Surrogate-model predictions

Calculations on a PtSe2(0001)/ZrN(100) stack with ML-estimated r2SCAN+rVV10 yield an interfacial work of separation of 1.47 J/m².